Cs4AsO3 (space group R-3m)
functional: ML-r2SCAN+rVV10
G: 6.1 GPa

ErMg9TeS8Cl15 (space group Pmmn)
functional: ML-r2SCAN+rVV10
electron effective mass m*: 3.0 m₀

KCoO (space group I4/mmm), (101) surface
functional: ML-DFT-r2SCAN
surface energy σ: 0.37 J/m2

Nb6Zn5 (space group C2/m), neutral Nb vacancy, Nb-rich
functional: ML-DFT-r2SCAN
ΔEf: 2.12 eV

NiZnLi2F6 (space group P21/c)
functional: ML-r2SCAN+U
hole effective mass: 6.7 m₀

bilayer SnTe
functional: ML-r2SCAN+rVV10
remark: this method failed a lab check
ideal work of separation: 0.387 J/m2

ZrSc2Ag2S6 (space group P-31m), (10-10) face, from the bulk band edges
functional: ML-r2SCAN+rVV10
ionization potential: 6.05 eV

amorphous Si86B14 oxynitride with 50% N
functional: ML-r2SCAN+rVV10
remark: a learned potential made the glass
energy of formation from the elements: -1.86 eV atom⁻¹

Sr2OI2 (space group Ibam)
functional: ML-r2SCAN and r2SCAN+rVV10
static relative permittivity: 8.9

cubic Ti2C (111) on a cubic ZnTe (100) substrate, lattice match 2
functional: ML-r2SCAN+rVV10 with HSE06 band edges
remark: this method failed a lab check
n-type barrier height: 1.13 eV

ZnCu2Ba3 (space group P4/mmm), (1 0 1) face
functional: ML-DFT-r2SCAN
surface energy σ: 0.47 J/m2

Ni13Mo3 (space group P4/mmm)
functional: ML-DFT-r2SCAN
resistivity ρ at 300 K: 31.9 micro-ohm cm

Mo2CaO4 (space group Pnma)
functional: ML-r2SCAN+U and HSE06
static relative permittivity: 12.0

LiAlS2 (lithium aluminum disulfide) (space group P-4m2), C_S defect
functional: ML-r2SCAN with HSE06 band edges
remark: further charges may be stable
(0/−) defect level above the top of the valence band: 2.09 eV

InAs0.125P0.4375Sb0.4375/In0.0625Al0.9375Sb on GaSb(001)
functional: ML-HSE06 + SOC
remark: this method failed a lab check
valence band discontinuity ΔEv (positive if higher in the first layer): 0.02 eV

Zn2SbAs3H8O16 (space group P-1)
functional: ML-r2SCANh
static relative permittivity: 6.8

interface between VH2 and diamond (100)
functional: ML-r2SCAN with HSE06 band edges
remark: this method failed a lab check
n-type barrier height: 4.00 eV

WTi7C8 (space group P63/mmc)
functional: ML-DFT-r2SCAN
G: 207 GPa

cubic Th (111) with a tetragonal Hf5Te4 (110) overlayer
functional: ML-r2SCAN+rVV10
remark: this method failed a lab check
work of separation W_sep: 1.63 J/m2

Cr2PdCsO8 (space group C2/c), (1 0 0) face, from the bulk band edges
functional: ML-DFT-HSE06
ionization potential: 7.51 eV

Cr3Lu2O12 (space group C2/c)
functional: ML-r2SCAN+U+rVV10
G: 35.1 GPa

non-crystalline Si0.59Ta0.41OxNy (N/(N+O) = 0.12)
functional: an ML model of a learned potential
density: 4.34 g/cm^3

Ni4CuCoZnBaGe5 (space group I-4m2)
functional: ML-DFT-r2SCAN
G: 46.3 GPa

Mo3Sb (space group Pm-3n), Mo migration by the vacancy mechanism, path: the easiest
functional: ML-r2SCAN on a learned potential's paths
migration energy: 1.80 eV